Estimated by a model fitted to DFT

| Compound | Method | Remark | Work of separation [J/m²] |
|---|---|---|---|
| hexagonal Nb5N6(0001) on an orthorhombic Ag2O3(010) substrate | ML-estimated r²SCAN+rVV10 | this method failed a lab check: work of separation | 5.8 |
| hexagonal Mg(0001) on a cubic SrTiO3(110) substrate | ML-estimated r²SCAN+rVV10 | this method failed a lab check: work of separation | 1.2 |